Surrogate-model predictions (not first-principles results):

We ran ML-r2SCAN on hexagonal ScSbN2 in P63/mmc and found that its predicted bandgap energy is 0.00 eV. When an orthorhombic KCuO2(010)/tetragonal Ba2OTe(001) heterostructure is calculated with ML-r2SCAN+rVV10 with HSE06 band edges, the valence band offset (KCuO2 relative to Ba2OTe) is -1.23 eV. We ran ML-r2SCAN with HSE06 band edges on Y_Hg in rhombohedral HgCd2O3 in R-3m (remark: further charges may be stable) and found that its (+/0) charge transition level above the VBM is 1.22 eV. When hexagonal TaSi2(10-10) covered by cubic CrN(100), fit 3 is calculated with ML-r2SCAN+rVV10 (remark: this method failed a lab check), the interface separation energy is 2.60 J m⁻². We ran ML-r2SCAN+rVV10 with HSE06 band edges on R-3m SrSn2As2(0001) on I-42m Cu2ZnGeS4(001) (remark: this method failed a lab check) and found that its ΦBn is 0.56 eV. When P21 HfZrO4(10-2) [ferroelectric hafnia (210)] on Pca21 ZrO2(110) is calculated with ML-r2SCAN+rVV10 with HSE06 band edges, the valence band offset (HfZrO4 relative to ZrO2) is 0.08 eV. We ran ML-r2SCAN on V_N^{0} in triclinic Ca4TiN4 in P-1 (N-rich) and found that its energy of formation is 3.49 eV. When VNi2Ga on GaN(10-10) is calculated with ML-r2SCAN with HSE06 band edges (remark: this method failed a lab check), the ΦBn is 0.89 eV. We ran ML-r2SCAN on tetragonal SrTa2Si4Pb5O22 in P4nc and found that its bulk elastic modulus is 127 GPa. We ran ML-r2SCAN with HSE06 band edges on Hf_Li in triclinic KLi3Hf2Si4O14 in P-1 (remark: further charges may be stable) and found that its (+/0) charge transition level above the VBM is 5.80 eV. When V(110) on Nb2O5(100) (B-type pentoxide structure) is calculated with ML-r2SCAN+rVV10 with HSE06 band edges, the ΦBn is 0.36 eV. When orthorhombic Y2InCl7 in Pccn is calculated with ML-r2SCAN+rVV10, the predicted bandgap energy is 3.71 eV. When Mg(10-10)/1L-HfSe2 is calculated with ML-r2SCAN+rVV10, the rigid work of separation is 0.64 J m⁻². When F-43m BN(110) on Fd-3m Si(110), fit 2 is calculated with ML-r2SCAN+rVV10 (remark: this method failed a lab check), the interface separation energy is 1.28 J m⁻². When La2Cu3AgGa4 in P-4m2 is calculated with ML-r2SCAN, the formation energy per atom is -0.46 eV per atom. We ran ML-r2SCAN on a (1 1 0)-oriented surface of orthorhombic GaNb3N6 in Pna21 and found that its ionization energy is 5.98 eV. We ran ML-r2SCAN with HSE06 band edges on V_As in tetragonal BaCaAsF in P4/nmm (in the growth that favours it most) (remark: further charges may be stable) and found that its defect formation enthalpy with the Fermi energy at midgap is 0.46 eV. When tetragonal K10U2CuTe10 in I-4m2 is calculated with ML-r2SCAN+rVV10 (remark: without LO-TO splitting), the ω_max(Γ) is 175 cm⁻¹. When the (10-11) surface of GaAlO3 in R32 is calculated with ML-r2SCAN, the E_surf is 1.83 J m⁻². When Li_Ca in monoclinic monocalcium silicate in C2/c is calculated with ML-DD-RSH-CAM (remark: further charges may be stable), the (0/-) charge transition level above the VBM is 2.68 eV. When trigonal Rb3Cs2CuF9 in P-3m1 is calculated with ML-r2SCAN, the free-carrier plasma frequency is 0.30 eV. When SrIr2GaSn in P21/m is calculated with ML-r2SCAN, the free-carrier plasma frequency is 3.63 eV. When rhombohedral W3TeSe5 in R3m is calculated with ML-HSE06, the predicted bandgap energy is 1.28 eV. When the In0.5Ga0.5As0.9375P0.0625/AlAs1−xSbx (x = 0.5625) heterojunction grown on GaSb(001) is calculated with ML-HSE06 + spin-orbit coupling (remark: this method failed a lab check), the valence band offset (In0.5Ga0.5As0.9375P0.0625 relative to AlAs0.4375Sb0.5625) is 0.13 eV. When a NaCl-type NaI(100)/TiO2(112) (I41/amd) heterostructure is calculated with ML-r2SCAN+rVV10 with HSE06 band edges, the valence band offset (NaI relative to TiO2) is 2.16 eV. When hexagonal Ti2GaC in P63/mmc is calculated with ML-r2SCAN, the electrical resistivity at 300 K is 14.4 μΩ cm. We ran ML-r2SCAN on Zr78Pb18Cu4 amorphous alloy (remark: a learned potential made the glass; the modulus is about 15% above a fully relaxed glass's) and found that its elastic modulus is 69 GPa. When Mg_Bi in triclinic Bi4Se3S3 in P1 (in the growth that favours it most) is calculated with ML-r2SCAN+rVV10 with HSE06 band edges (remark: further charges may be stable), the defect formation enthalpy with the Fermi energy at midgap is 0.80 eV. We ran ML-r2SCAN+rVV10 on hexagonal MoSe2(0001) covered by C15 PrPt2(110), fit 2 (remark: this method failed a lab check) and found that its interface separation energy is 1.07 J m⁻². When Pr2CuSn4 in Pnma is calculated with ML-r2SCAN, the formation energy per atom is -0.61 eV per atom. We ran ML-r2SCAN+rVV10 on SiO2(100) (P43212) covered by face-centered cubic Al(111) (remark: this method failed a lab check) and found that its interface separation energy is 2.07 J m⁻². When monoclinic GaYO4 in Cm is calculated with ML-r2SCAN+U, the effective hole mass is 2.76 m_e.